Machine-learning estimates, not calculations

Q: What does ML-r²SCAN+rVV10 give for the K (111) (Im-3m)/LiO (10-10) (P6$_{3}$/mmc) interface (remark: this method failed a lab check: work of separation)?
A: The ideal work of separation is 1.32 J m⁻².

Task: estimate the ML-r²SCAN+rVV10 result for P-62m Pd2Ge(11-21) on I4/mcm Ta5Si3(110).
Answer: ideal work of separation 3.8 J m⁻²

Q: What does ML-r²SCAN+rVV10 give for the Bi$_{2}$O$_{2}$Se (101) (I4/mmm)/SnSe$_{2}$ (0001) (P-3m1) interface?
A: The ideal work of separation is 0.35 J m⁻².

Task: estimate the ML-r²SCAN+rVV10 result for the NbN (10-10) (P-6m2)/ZrTe (10-10) (P-6m2) interface.
Answer: ideal work of separation 0.4 J m⁻²

Task: estimate the ML-r²SCAN+rVV10 result for Pm-3m CuAu3(100) on Pnma NiSi(001).
Answer: ideal work of separation 2.91 J m⁻²

Q: What does ML-r²SCAN+rVV10 give for Fd-3m LaRh2(111) on R-3m PdCoO2(0001)?
A: The ideal work of separation is 4.16 J m⁻².

Q: What does ML-r²SCAN+rVV10 give for I-42d CuAlTe2(110) on P3121 GeO2(10-11)?
A: The ideal work of separation is 1.13 J m⁻².

Q: What does ML-r²SCAN+rVV10 give for Ni(001) on CaSnO3(001) (orthorhombic perovskite structure) (remark: this method failed a lab check: a work of adhesion's change between two substrates)?
A: The ideal work of separation is 2.19 J m⁻².

Task: estimate the ML-r²SCAN+rVV10 result for the LaNbO$_{4}$ (110) (C2/c)/MoO$_{3}$ (100) (Pnma) interface.
Answer: ideal work of separation 0.36 J m⁻²

Task: estimate the ML-r²SCAN+rVV10 result for the FeAl$_{6}$ (100) (Cmcm)/Pt$_{6}$Si$_{5}$ (001) (P2$_{1}$/m) interface.
Answer: ideal work of separation 3.02 J m⁻²

Q: What does ML-r²SCAN+rVV10 give for the MoB (001) (I4$_{1}$/amd)/MoP (0001) (P-6m2) interface?
A: The ideal work of separation is 5.66 J m⁻².

Task: estimate the ML-r²SCAN+rVV10 result for the Mo (110) (Im-3m)/YPt$_{2}$ (111) (Fd-3m) interface.
Answer: ideal work of separation 4.19 J m⁻²

Q: What does ML-r²SCAN+rVV10 give for baddeleyite-structured ZrO$_{2}$ (001) covered by Cd (0001) (remark: this method failed a lab check: a work of adhesion's change between two substrates)?
A: The ideal work of separation is 0.51 J m⁻².

Q: What does ML-r²SCAN+rVV10 give for the ScNi$_{2}$ (111) (Fd-3m)/XeF$_{3}$ (10-1) (P2$_{1}$/c) interface (remark: this method failed a lab check: work of separation)?
A: The ideal work of separation is 8.26 J m⁻².

Task: estimate the ML-r²SCAN+rVV10 result for the LaSn$_{3}$ (110) (Pm-3m)/RbI (100) (Fm-3m) interface (remark: this method failed a lab check: work of separation).
Answer: ideal work of separation 0.37 J m⁻²

Task: estimate the ML-r²SCAN+rVV10 result for the NaNO$_{3}$ (10-14) (R-3c)/KF (100) (Fm-3m) interface.
Answer: ideal work of separation 0.2 J m⁻²

Task: estimate the ML-r²SCAN+rVV10 result for polar orthorhombic hafnia-structured HfO$_{2}$ (210) covered by Au (111) (remark: this method failed a lab check: a work of adhesion's change between two substrates).
Answer: ideal work of separation 0.88 J m⁻²

Task: estimate the ML-r²SCAN+rVV10 result for the Hf (10-10) (P6$_{3}$/mmc)/ZrIr$_{3}$ (100) (Pm-3m) interface.
Answer: ideal work of separation 6.01 J m⁻²

Q: What does ML-r²SCAN+rVV10 give for I4/mmm Gd2BiO2(103) on P-3m1 Ag2BaS2(0001) (remark: this method failed a lab check: work of separation)?
A: The ideal work of separation is 0.84 J m⁻².

Q: What does ML-r²SCAN+rVV10 give for the ScPt (111) (Pm-3m)/ZrTe$_{5}$ (010) (Cmcm) interface?
A: The ideal work of separation is 1.54 J m⁻².

Task: estimate the ML-r²SCAN+rVV10 result for R-3m NaHoS2(10-14) on C2/m Ga4GeO8(20-1).
Answer: ideal work of separation 0.59 J m⁻²

Task: estimate the ML-r²SCAN+rVV10 result for the TaRu (110) (P4/mmm)/BaSnO$_{3}$ (110) (Pm-3m) interface (remark: this method failed a lab check: work of separation).
Answer: ideal work of separation 3 J m⁻²

Task: estimate the ML-r²SCAN+rVV10 result for TiAl-terminated Ti$_{3}$AlC (111) covered by Fe (110) (remark: this method has passed no lab check, and failed one on pairs that react).
Answer: ideal work of separation 4.76 J m⁻²

Task: estimate the ML-r²SCAN+rVV10 result for the BaWO$_{4}$ (101) (I4$_{1}$/a)/KSmS$_{2}$ (0001) (R-3m) interface.
Answer: ideal work of separation 0.69 J m⁻²